<!-- Ge3As4 (Fd-3m) ML-estimated photoelectric threshold: 5.45 eV -->
Moreover, RbH3Sn has an ML-estimated ionization energy of 5.1 eV.
entry: SrBe2P2 | ML-estimated ionisation potential | 3.99 eV